Surrogate-model predictions

crystal, space group, system, theory, remark, result
bixbyite indium(III) oxide, "Ia-3, no. 206", carbon atom occupying an indium lattice site complexed with an oxygen vacancy defect, surrogate HSE06, -, binding energy Eb for C_In^{•} + Vac_O^{•} + e⁻ → (C_In–Vac_O)^{•} (> 0 is attractive) 1.24 eV
C, Fd-3m, interstitial Na next to interstitial Ni, estimated HSE06, shallow levels aren't counted, E(+1/0) - E_VBM 3.15 eV
rhombohedral perovskite LAO, -, silver atom occupying an aluminum lattice site complexed with a lanthanum vacancy defect, ML-estimated HSE06, -, binding energy Eb for Ag_Al′′ + Vac_La′′′ → (Ag_Al–Vac_La)′′′′′ (> 0 is attractive) -0.79 eV
diamond cubic Si, Fd-3m, Ag on Si's site next to interstitial Na, ML-predicted HSE06, -, binding energy Eb for neutral defects (> 0 is attractive) 1.14 eV
4H-silicon carbide, -, boron atom occupying a carbon lattice site complexed with a germanium atom occupying a carbon lattice site, estimated HSE06, -, binding energy Eb for B_C′ + Ge_C^{×} → (B_C–Ge_C)′ (> 0 is attractive) 0.03 eV
GaAs (gallium(III) arsenide), -, fluorine atom occupying an arsenic lattice site complexed with a manganese atom occupying a gallium lattice site, ML-estimated HSE06, -, binding energy Eb for EF = Ev + Eg/2 (> 0 is attractive) 1.25 eV
ZnSe (zinc(II) selenide), -, "carbon interstitial migration, charge state +2", ML-r²SCAN, -, migration barrier 0.86 eV
alpha-quartz GeO2, P3121, vacancy of Ge next to interstitial Fe, ML-estimated HSE06, -, "binding energy Eb for n-type limit, EF = Ec (> 0 is attractive) 2.43 eV"
wurtzite ZnO, P63mc, F on O's site next to Nb on Zn's site, ML-predicted HSE06, shallow levels aren't counted, E(+4/+3) - E_VBM 1.15 eV
CuAu-I ordered InGaAs2, P-4m2, "Si on Ga's site next to Ta on In's site, an ordered alloy", ML-predicted HSE06, shallow levels aren't counted, E(+2/+1) - E_VBM 0.33 eV
wurtzite AlN, P63mc, Fe on Al's site next to Li on Al's site, ML-estimated HSE06, shallow levels aren't counted, E(−1/−2) - E_VBM 1.94 eV
GaN (gallium(III) nitride), -, carbon atom occupying a nitrogen lattice site complexed with a strontium atom occupying a gallium lattice site, ML-HSE06, -, binding energy Eb for C_N^{•} + Sr_Ga^{•} → (C_N–Sr_Ga)^{••} (> 0 is attractive) 2.09 eV
HfO2 (hafnia), "Pca21, no. 29", titanium atom occupying a hafnium lattice site complexed with interstitial potassium, ML-predicted HSE06, -, binding energy Eb for Ti_Hf^{•} + K_i^{•} → (Ti_Hf–K_i)^{••} (> 0 is attractive) 0.42 eV
ZrSiO4, I41/amd, Na on Zr's site next to Sn on Zr's site, estimated HSE06, shallow levels aren't counted, acceptor ionization energy (0/−1) 0.78 eV
α-aluminum oxide, "R-3c, no. 167", phosphorus atom occupying an oxygen lattice site complexed with interstitial nitrogen, ML-predicted HSE06, -, binding energy Eb for neutral defects (> 0 is attractive) 1.95 eV
HfZrO4 (HZO), "Pc, no. 7", "lithium atom occupying a zirconium lattice site complexed with a tantalum atom occupying a zirconium lattice site, ordered alloy structure", ML-predicted HSE06, shallow levels aren't counted, E(−3/−4) - E_VBM 5.51 eV
MgO (magnesia), -, lithium atom occupying a magnesium lattice site complexed with a strontium atom occupying a magnesium lattice site, ML-estimated HSE06, shallow levels aren't counted, E(+2/+1) - E_VBM 0.01 eV
alpha-quartz silicon dioxide, -, germanium atom occupying a silicon lattice site complexed with a phosphorus atom occupying an oxygen lattice site, surrogate HSE06, -, binding energy Eb for Ge_Si^{×} + P_O^{×} → (Ge_Si–P_O)^{×} (> 0 is attractive) 0.8 eV
fluorite calcium fluoride, -, beryllium atom occupying a calcium lattice site complexed with a chlorine atom occupying a fluorine lattice site, ML-HSE06, -, binding energy Eb for Be_Ca^{×} + Cl_F^{•} → (Be_Ca–Cl_F)^{•} (> 0 is attractive) 1.45 eV
cuprite copper(I) oxide, -, "vanadium interstitial migration, charge state +2", surrogate HSE06, -, migration barrier 0.79 eV
bulk 2H-molybdenum disulphide, -, "tantalum interstitial migration, charge state +3", ML-predicted r²SCAN, -, migration barrier 1.46 eV
zinc-blende SiGe, F-43m, "N on Ge's site next to interstitial Cr, an ordered alloy", estimated HSE06, shallow levels aren't counted, E(+1/0) - E_VBM 0.57 eV
CdTe (cadmium telluride), -, "hafnium interstitial migration, charge state +2", ML-r²SCAN, -, migration barrier 1.17 eV
cubic yttria, "Ia-3, no. 206", carbon atom occupying an oxygen lattice site complexed with a zirconium atom occupying an yttrium lattice site, ML-predicted HSE06, -, binding energy Eb for C_O^{•} + Zr_Y^{•} → (C_O–Zr_Y)^{••} (> 0 is attractive) 0.39 eV
zinc blende ZnS, "F-43m, no. 216", interstitial lithium complexed with interstitial manganese, estimated HSE06, -, binding energy Eb for Li_i^{•} + Mn_i^{••} → (Li_i–Mn_i)^{•••} (> 0 is attractive) -0.65 eV
hexagonal La2O3, P-3m1, I on O's site next to Mg on La's site, ML-predicted HSE06, -, binding energy Eb for neutral defects (> 0 is attractive) 5.4 eV
h-boron nitride, -, arsenic atom occupying a boron lattice site complexed with interstitial hydrogen, ML-predicted HSE06, shallow levels aren't counted, acceptor ionization energy (0/−1) 4.48 eV
monoclinic ZrO2, P21/c, B on Zr's site next to Re on Zr's site, estimated HSE06, -, binding energy Eb for neutral defects (> 0 is attractive) 3.21 eV
InGaZnO4 (IGZO), "P2/m, no. 10", "antisite oxygen on the gallium sublattice complexed with antisite zinc on the gallium sublattice, ordered alloy structure", surrogate HSE06, shallow levels aren't counted, E(−1/−2) - E_VBM 2.92 eV
InP (indium(III) phosphide), -, boron atom occupying an indium lattice site complexed with an yttrium atom occupying an indium lattice site, surrogate HSE06, -, binding energy Eb for neutral defects (> 0 is attractive) 0.12 eV
rutile titania, -, "tungsten interstitial migration, charge state +2", ML-estimated HSE06, -, migration barrier 1.83 eV
alpha-SnO, P4/nmm, P on O's site next to Si on Sn's site, ML-HSE06, shallow levels aren't counted, acceptor ionization energy (0/−1) 0.33 eV